Predictions of a model fitted to DFT for real and hypothetical materials (not first-principles results):

Within ML-r2SCAN meta-GGA, Hf₃AlCo₆W₇ (R3̄m, No. 166) is found to have a formation enthalpy of -0.10 eV atom⁻¹.
Within ML-r2SCAN+rVV10, Na₁₂SrO₇ (R3̄, No. 148) is found to have a bulk modulus K of 50.1 GPa.
BaLaO₃ (P2₁/c, No. 14) was studied in ML-r2SCAN meta-GGA, where its static ε_r equals 28.8.
Within ML-r2SCAN+rVV10, Ge₀.₀₇Si₀.₂₉Te₀.₂₁Se₀.₄₃ glass (remark: a learned potential made the glass) is found to have a formation energy per atom of -0.23 eV atom⁻¹.
Within ML-r2SCAN meta-GGA, BaSnP₂Se₈ (P3̄, No. 147) is found to have a valence-band hole effective mass of 0.95 m0.
a film of Fm3̄m LaBi(100) on R3̄m B(101̄1) was studied in ML-r2SCAN+rVV10 with HSE06 band edges (remark: this method failed a lab check), where its Schottky barrier Φ_n equals 1.54 eV.
a stack of two CuC₆N₆H₄O₂ monolayers was studied in ML-r2SCAN+rVV10 (remark: this method failed a lab check), where its interlayer separation energy equals 0.263 J/m^2.
A dilute Mn solute in Ru (P63/mmc) was studied in ML-r2SCAN meta-GGA, where its enthalpy of solution from the pure element equals 0.14 eV.
Within ML-r2SCAN+rVV10, amorphous Si40Y60 at 2.608 g/cm³ (remark: a learned potential made the glass) is found to have a formation energy per atom of -0.43 eV atom⁻¹.
Within ML-r2SCAN meta-GGA, La₄Mo₄O₁₁ (Pbam, No. 55) (remark: without LO-TO splitting) is found to have a highest-frequency Γ mode without LO–TO splitting of 682 cm⁻¹.
Within ML-r2SCAN on a learned potential's paths, S diffusion via vacancies in MnTa₃S₆ (P6₃/mcm, No. 193) (path: the easiest) is found to have a diffusion energy barrier of 2.14 eV.
Within ML-r2SCAN+rVV10, ML HfS₂ on a Sn(100) electrode is found to have an unrelaxed work of separation W_sep of 0.40 J/m^2.